Estimates from a network trained on simulations for real and hypothetical materials:

compound, space group, case, method, remark, result
monoclinic Ba₂NiTeO₆, "P2₁/c, No. 14", 300 K, ML-r²SCAN+U, -, lattice contribution to thermal conductivity in the isotopically pure limit 2.48 W/(m·K)
a-Si₀.₀₉As₀.₂₄Se₀.₆₇, -, -, ML-r²SCAN+D3, a learned potential made the glass, predicted bandgap energy with band tails omitted 1.83 eV
tetragonal La₃Ta₂Pm₆, "I4/mmm, No. 139", -, ML-GGA-PBEsol, -, shear modulus of elasticity 20.2 GPa
largely disordered Pb₃Ti on Al₂O₃, -, -, ML-r²SCAN, a learned potential made the glass, work of separation W_sep without relaxation 0.69 J m-2